Machine-learning estimates, not calculations

* Cs (110) on top of Ag (110): ML-r2SCAN+rVV10 work of separation W_sep 0.8 J/m²
* ScSe (100) on top of SrTiO3 (100): ML-r2SCAN+rVV10 (remark: this method failed a lab check: work of separation) work of separation W_sep 2 J/m²
* PdSi (101) on top of PdSe2 (001): ML-r2SCAN+rVV10 (remark: this method failed a lab check: work of separation) work of separation W_sep 0.9 J/m²
* Pb2ZrTiO6 (100) [perovskite (110)] on top of BaSnO3 (110): ML-r2SCAN+rVV10 work of separation W_sep 3 J/m²
* Pm-3m CuAu3(100) on I4/mcm Zr2Ni(101): ML-r2SCAN+rVV10 work of separation W_sep 3.8 J/m²
* Mo (110) on top of Ta3N5 (011): ML-r2SCAN+rVV10 (remark: this method failed its lab check) work of separation W_sep 2.5 J/m²
* HfGe2 (001) on top of WSi2 (001): ML-r2SCAN+rVV10 work of separation W_sep 2.6 J/m²
* Pnma TiB(001) on P213 CoSi(110): ML-r2SCAN+rVV10 work of separation W_sep 4.3 J/m²
* Pnma PdSi(101) on Cmcm YGe3(010): ML-r2SCAN+rVV10 work of separation W_sep 2.4 J/m²
* Sn (110) on top of ScSi (001): ML-r2SCAN+rVV10 work of separation W_sep 1.5 J/m²
* Ti (0001) on top of rhombohedral MoS2 (0001): ML-r2SCAN+rVV10 (remark: this method failed a lab check: work of separation) work of separation W_sep 2.1 J/m²
* ZrW2 (100) on top of cubic ZnS (100): ML-r2SCAN+rVV10 (remark: this method failed a lab check: work of separation) work of separation W_sep 3.6 J/m²
* Cr2AlC (10-10) on top of Sn (100): ML-r2SCAN+rVV10 work of separation W_sep 1.5 J/m²
* Ta2B (101) on top of YGe3 (010): ML-r2SCAN+rVV10 work of separation W_sep 4 J/m²
* Cu(111) on Sr-ended SrZrO3(010) (orthorhombic perovskite structure): ML-r2SCAN+rVV10 (remark: this method failed a lab check: a work of adhesion's change between two substrates) work of separation W_sep 1.2 J/m²
* Mo (110) on top of Gd2Sn2O7 (110): ML-r2SCAN+rVV10 (remark: this method failed a lab check: work of separation) work of separation W_sep 1.5 J/m²